| formula | space group | theory | integrated intensity of the strongest infrared absorption band [km/mol] |
|---|---|---|---|
| NbPO5 | P212121 | ML-r2SCAN meta-GGA | 2197 |
| Ruddlesden-Popper K3Ni2F7 | - | ML-r2SCAN+U and HSE06 | 716 |
| Cs2LiCeI6 | Fm-3m | ML-r2SCAN+U and HSE06 | 720 |
| Ra2MnSe2F2 | P-4m2 | ML-r2SCAN and HSE06 | 485 |
| SnGe3F16 | Cm | ML-r2SCAN+rVV10 and r2SCAN | 570 |
| Ga2S3 | I41/amd | ML-r2SCAN meta-GGA | 568 |
| SrCaAc4O8 | R-3c | ML-r2SCAN meta-GGA | 3437 |
| SrLaAlTaO5N | Imm2 | ML-r2SCAN and HSE06 | 1802 |
| MgScHfTiO6 | R3 | ML-r2SCAN meta-GGA | 1854 |
| PSc2VO6 | P1 | ML-r2SCAN+U and HSE06 | 1395 |
| AgV2O6 | Cm | ML-r2SCAN+U and HSE06 | 5293 |
| CoGaCrO4 | Imma | ML-r2SCAN+U and HSE06 | 1067 |
| TaV2WO6 | R3 | ML-r2SCAN+U and HSE06 | 2631 |
| NaNH2 | I-4 | ML-r2SCAN meta-GGA | 277 |
| FeAl2F9 | P321 | ML-r2SCAN meta-GGA | 1347 |
| La2P4O13 | C2221 | ML-r2SCAN meta-GGA | 2623 |
| MgCoCl4·8H2O | P-1 | ML-r2SCAN meta-GGA | 5226 |
| HgCd2S3 | Cc | ML-r2SCAN+rVV10 and r2SCAN | 483 |
| Li5YS4 | Immm | ML-r2SCAN+rVV10 and r2SCAN | 1166 |
| Ta4Mn3S6O25 | C2/c | ML-r2SCAN+rVV10 and HSE06 | 4953 |
| BaSnO2 | P21/c | ML-r2SCAN meta-GGA | 670 |
| Ba2CeBiRhO7 | Pbam | ML-r2SCAN meta-GGA | 2302 |
| Sr2Zr3O8 | C2/m | ML-r2SCAN meta-GGA | 2797 |
| Cu5TaO6 | C2/c | ML-r2SCAN+U and HSE06 | 1730 |
| KNdTe4 | P4/nbm | ML-r2SCAN meta-GGA | 293 |
| RaTi5O11 | Pnma | ML-r2SCAN meta-GGA | 4170 |
| LiAlSi3O8 | P-1 | ML-r2SCAN meta-GGA | 1295 |
| Ba3MnSe3 | Cm | ML-r2SCAN and HSE06 | 223 |
| HoCuS2 | Pnma | ML-r2SCAN meta-GGA | 466 |
| BaTi3O8 | P21/m | ML-PBEsol+U | 2422 |
| Sr5CaSe6 | C2/m | ML-r2SCAN+rVV10 and r2SCAN | 595 |
| SrHfPd2F10 | R3m | ML-r2SCAN and HSE06 | 1119 |